# Properties predicted by machine learning for real and hypothetical materials

Cu3Au(111) on KBr(001) (rock salt structure) by ML-r2SCAN+rVV10 with HSE06 band edges -> n-type barrier height 2.59 eV
monoclinic Ca2OBr2 (space group P2_1/c) by ML-HSE06, on the structure from r2SCAN+U -> high-frequency dielectric constant 3.26
monoclinic strontium aluminum nickel oxide (Sr7Al2Ni7O17) (space group C2), (20-1) slab by ML-r2SCAN -> ionization energy 3.70 eV
Ag2In2GeO6 (space group C2/m), at 300 K by ML-r2SCAN -> k_L (no isotope scattering) 9.9 W m⁻¹ K⁻¹
H in Ta at 650 K by ML-r2SCAN -> segregation free energy at grain boundaries (ΔF_seg) -0.61 eV
amorphous Ge25Sb20Te34Se21 (at.%) by ML-HSE06 (remark: a learned potential made the glass) -> predicted gap without tail states 1.42 eV
amorphous (TeO2)0.798(GeO2)0.138(Nb2O5)0.037(Lu2O3)0.027 by ML-r2SCAN with HSE06's shift (remark: a learned potential made the glass; this method failed a lab check) -> predicted Tauc gap 3.68 eV
Rh, dilute Zr solute by ML-r2SCAN -> heat of solution ΔH_sol from the pure element -2.34 eV